ML estimates for known or invented materials (not first-principles results)

crystalline Ni₃NbC₄ deposited on amorphous zirconia by ML-r²SCAN (remark: a learned potential made the glass; this method failed a lab check) → Φ_m,eff 4.13 eV
yttrium aluminum nitride (YAl₃N₄) in Cm, Mg-on-Y substitution by ML-HSE06 (remark: further charges may be stable) → ε(0/-) − E_v 1.03 eV